A fitted model's guesses (not first-principles results).

With ML-r²SCAN+D3, we obtain for amorphous Ga0.05As0.3Te0.65 (remark: a learned potential made the glass) a formation energy of 0.07 eV per atom.
Calculations on amorphous Sc53Si39Mg5Sr3 oxynitride with 17% N with ML-r²SCAN (remark: a learned potential made the glass) yield a formation energy of -2.98 eV per atom.
With ML-r²SCAN, we obtain for amorphous Al55Si24La21 oxide (remark: a learned potential made the glass) a formation energy of -3.23 eV per atom.
Calculations on amorphous Sb58Ta26Ti16 oxide with ML-r²SCAN (remark: a learned potential made the glass) yield a formation energy of -2.20 eV per atom.
Calculations on amorphous Ge26Ta6Te44Se24 with ML-r²SCAN+D3 (remark: a learned potential made the glass) yield a formation energy of -0.09 eV per atom.
Calculations on amorphous MgYSiOxNy (Mg:Y:Si = 36:35:29, O:N = 68:32) with ML-r²SCAN (remark: a learned potential made the glass) yield a formation energy of -2.58 eV per atom.
With ML-r²SCAN, we obtain for amorphous Si0.58Ta0.22La0.2O2.01 (remark: a learned potential made the glass) a formation energy of -3.09 eV per atom.
Calculations on amorphous 50Al₂O₃·28Ga₂O₃·22Y₂O₃ with ML-r²SCAN (remark: a learned potential made the glass) yield a formation energy of -3.02 eV per atom.
Calculations on amorphous Y0.51Mg0.27Ge0.22O1.475 with ML-r²SCAN (remark: a learned potential made the glass) yield a formation energy of -3.13 eV per atom.
With ML-r²SCAN+D3, we obtain for amorphous Ge31As15Se54 (remark: a learned potential made the glass) a formation energy of -0.11 eV per atom.
Calculations on amorphous Si0.48Mg0.43Ta0.04La0.05O1.565 with ML-r²SCAN (remark: a learned potential made the glass) yield a formation energy of -2.98 eV per atom.
With ML-r²SCAN, we obtain for amorphous Mg0.41Al0.36Si0.23O1.41 (remark: a learned potential made the glass) a formation energy of -2.99 eV per atom.